According to ML-r2SCAN meta-GGA, Sc3Nb2V4Fe3O18 in P4mm has a distance to the next conduction band of its spin of 0.0 eV.

At the ML-r2SCAN meta-GGA level, Sr2Mg2As3 in C2/m shows a gap slope with pressure of 1 meV/GPa.

At the ML-r2SCAN+rVV10 level, CsPuSnTe3 in C2 shows a highest phonon frequency of 157 cm-1.

At the ML-HSE06 hybrid DFT level, K2NaErF6 in Fm-3m shows an electronic polarisability of 9 Å³ per formula unit.

According to ML-r2SCAN meta-GGA, AuCO3 in R-3c has a hole mass (in the ab plane) of 1.5 m_e.

According to ML-r2SCAN+U and HSE06, K2MnF6 in R3 has a size of hydrostatic d of 1.1 pC/N.

At the ML-r2SCAN meta-GGA level, TcMn2C in Cmcm shows an absorption of a small sphere in water (400 to 700 nm) of 10 μm²/μm³.